Properties predicted by machine learning (not first-principles results):

At the ML-r2SCAN+rVV10 with HSE06 band edges level, P-3m1 Ta2C(0001) on P63/mmc GaS(0001) (remark: this method failed a lab check) shows an E_c − E_F at the interface of 1.34 eV.
According to ML-r2SCAN+rVV10 with HSE06 band edges, Fm-3m copper(100) on P6_3cm dysprosium aluminate (10-10) (remark: this method failed a lab check; 4f levels left out) has an E_c − E_F at the interface of 2.59 eV.
According to ML-r2SCAN+rVV10 with HSE06 band edges, P6_3/mmc niobium diselenide (0001) on P6_3mc beryllium oxide (11-20) (remark: this method failed a lab check) has an E_c − E_F at the interface of 5.58 eV.
At the ML-r2SCAN+rVV10 with HSE06 band edges level, Fd-3m MgCu2(110) on P-43m copper vanadium selenide (110), lattice match 2 (remark: this method failed a lab check) shows an E_c − E_F at the interface of 0.58 eV.
At the ML-r2SCAN+rVV10 with HSE06 band edges level, Fm-3m TiN(100) on Fm-3m RbF(100), fit 2 (remark: this method failed a lab check) shows an E_c − E_F at the interface of 0.94 eV.
According to ML-r2SCAN+rVV10 with HSE06 band edges, P63/m Nb3S4(10-10) on Cmcm Sr2Ta2O7(010) (remark: this method failed a lab check) has an E_c − E_F at the interface of 0.16 eV.
According to ML-r2SCAN+rVV10 with HSE06 band edges, Fdd2 Y3Ge5(001) on P4_2/nmc hafnium oxide (101), lattice match 4 (remark: this method failed a lab check) has an E_c − E_F at the interface of 2.12 eV.
At the ML-r2SCAN+rVV10 with HSE06 band edges level, P6/mmm titanium diboride (0001) on Pm-3m scandium fluoride (100) (remark: this method failed a lab check) shows an E_c − E_F at the interface of 1.80 eV.
According to ML-r2SCAN+rVV10 with HSE06 band edges, Cmce CoGe2(110) on F-43m BP(110) (remark: this method failed a lab check) has an E_c − E_F at the interface of 1.32 eV.
At the ML-r2SCAN+rVV10 with HSE06 band edges level, Fm-3m lanthanum monosulfide (100) on Pa-3 platinum diarsenide (100) (remark: this method failed a lab check) shows an E_c − E_F at the interface of 0.41 eV.
At the ML-r2SCAN+rVV10 with HSE06 band edges level, P-6m2 molybdenum phosphide (0001) on R-3m Bi2Te2Se(0001) (remark: this method failed a lab check) shows an E_c − E_F at the interface of -0.71 eV.
According to ML-r2SCAN+rVV10 with HSE06 band edges, I-4 Zr3Te(100) on P6_3/mmc tungsten disulfide (0001) (remark: this method failed a lab check) has an E_c − E_F at the interface of 0.56 eV.
At the ML-r2SCAN+rVV10 with HSE06 band edges level, I4/mcm copper dialuminide (110) on R3m strontium titanate (11-20) (remark: this method failed a lab check) shows an E_c − E_F at the interface of 0.17 eV.
According to ML-r2SCAN+rVV10 with HSE06 band edges, Cmcm Y3Ge4(001) on C2/c zirconium molybdate (20-1) (remark: this method failed a lab check) has an E_c − E_F at the interface of 0.39 eV.
At the ML-r2SCAN+rVV10 with HSE06 band edges level, P4/nmm ZrSiSe(001) on Fm-3m SiTe(111) (remark: this method failed a lab check) shows an E_c − E_F at the interface of 0.47 eV.
At the ML-r2SCAN+rVV10 with HSE06 band edges level, P2_1/m zirconium tritelluride (001) on Pnna GeAsSe(001), lattice match 2 (remark: this method failed a lab check) shows an E_c − E_F at the interface of 1.31 eV.